* Ba3 Co4 O12 Sr1 in No. 6: ML-r2SCAN+U elastic tensor component C44 26.9 GPa
* BiInO₃ (bismuth indate) in No. 33, substitutional C on the O site: ML-HSE06 hybrid DFT (remark: further charges may be stable) charge-state transition level (0/+1) under the CBM 2.13 eV
* GaTe (gallium monotelluride) in No. 166: ML-r2SCAN+rVV10 phonon free energy at 1000 K -473 meV per atom
* ThCd3 in Pm-3m: ML-r2SCAN meta-GGA frequency of the highest phonon mode 137 cm⁻¹
* Ba1 O3 Rb1 Tl1 in No. 15: ML-r2SCAN meta-GGA estimated minimum direct band gap with spin-orbit coupling 1.72 eV
* K4 La3 S7 Se1 Y1 in No. 166: ML-r2SCAN+rVV10 ab-plane hole mass 1.08 m₀
* Bi4 La2 Sc1 Zr1 in No. 65: ML-r2SCAN+rVV10 minimum unscreened plasma energy over polarizations 2.87 eV
* Au3 Br8 Cl6 Ge1 Na3 in No. 15: ML-r2SCAN meta-GGA r2SCAN-calculated gap in the absence of spin-orbit effects 1.30 eV
* As₂O₅ (arsenic anhydride) in No. 9, substitutional S on the As site, optimal growth conditions for forming the defect: ML-r2SCAN with HSE06 band edges (remark: further charges may be stable) E_f(q = +1, EF = E_VBM) -1.55 eV
* Be4 Ca2 Cr1 La2 O12 in No. 4: ML-r2SCAN meta-GGA (e31,f²/ε)_max 2.07 GPa
* LaGd3(BO3)4 in P-1, at 300 K: ML-r2SCAN meta-GGA median mean free path of heat carriers 18.0 nm
* Ga4 Sn1 Sr2 Zn3 in No. 46: ML-r2SCAN meta-GGA ratio of absorption cross-section to particle volume for a small sphere suspended in water at wavelengths of 400 to 700 nm 11.7 μm²/μm³